Predictions of a model fitted to DFT for possibly hypothetical materials (not first-principles results):

ML-r²SCAN+rVV10 predicts that Li2Ag11Te2 [P-3] has a bulk modulus B of 69 GPa.

ML-r2SCAN predicts that Mg8Os2Zn [C2/c, No. 15] has a bulk modulus B of 66 GPa.

ML-r2SCAN gives Cd3O2(TeO4) [P-1, No. 2] a bulk modulus B of 123 GPa.

ML-r2SCAN gives CuZn2GaSe4 [P2/m, No. 10] a bulk modulus B of 66 GPa.

ML-r2SCAN gives Ti9GaAs2O3 [Pm-3n] a bulk modulus B of 172 GPa.

ML-r2SCAN predicts that Ag2PbInF8 [P6_3/mcm, No. 193] has a bulk modulus B of 66 GPa.

ML-r2SCAN gives Ca3Y4MgSn3S16 [Fdd2, No. 43] a bulk modulus B of 50.8 GPa.

ML-r2SCAN gives La3ZrTc4O12 [Pm, No. 6] a bulk modulus B of 198 GPa.